Estimates from a network trained on simulations (not first-principles results):

compound & symmetry & system & theory & κ$_{ph}$ [W m⁻¹ K⁻¹] \\
\hline
Sr4Eu2SbPO12 & P21 & at 300 K & ML-r²SCAN & 1.35 \\
PbDy2Te4 & P2/m & at 300 K & ML-r²SCAN & 1.28 \\
SbInCr$_{2}$S$_{6}$ & C2 & T = 300 K & ML-r²SCAN & 2.75 \\
K$_{2}$P$_{12}$H$_{12}$ & Fm$\bar{3}$ & T = 300 K & ML-r²SCAN & 0.69 \\
Ba$_{2}$ScFe$_{2}$P$_{6}$RhS$_{6}$ & P1 & T = 300 K & ML-r²SCAN+U & 2.82 \\
MgBeSi2As4 & I-4 & at 300 K & ML-r²SCAN & 32.2 \\
BSF & P3m1 & at 300 K & ML-r²SCAN+rVV10 & 18.8 \\
tetragonal EuVO$_{4}$ & I4$_{1}$/amd & T = 300 K & ML-r²SCAN & 7.0 \\